## amorphous As13Cu8Se79
ML-r²SCAN+rVV10 results
remark: a learned potential made the glass
density: 4.43 g/cm³

## vanadium(IV) fluoride (VF<sub>4</sub>) (#139)
ML-r²SCAN+rVV10 results
shear modulus: 28.9 GPa

## elemental tin (Sn) (#166), dilute Mn impurity
ML-r²SCAN+rVV10 results
heat of solution from its element: 1.02 eV

## Ge<sub>6</sub>W<sub>8</sub>Ga<sub>3</sub>As<sub>6</sub>Te<sub>5</sub>O<sub>2</sub>S<sub>15</sub> (#143)
ML-r²SCAN+rVV10 results
mean lattice thermal conductivity with one isotope of each element at 300 K by the Boltzmann equation in r2SCAN: 25.5 W/(m K)

## Hf10Bi12Pd3 (P21)
ML-r²SCAN+D4 results
bulk modulus: 73 GPa

## AsPO<sub>5</sub> (#19)
ML-HSE06 results
electronic permittivity: 2.99

## CaYAgSe2S (Cmcm), (111) surface
ML-r²SCAN+rVV10 results
surface energy: 0.68 J/m2

## NbP(001) (I4<sub>1</sub>md)/Sr<sub>2</sub>PdO<sub>3</sub>(001) (Immm) interface
ML-r²SCAN+rVV10 results
remark: this method failed a lab check
work of separation: 2.09 J/m²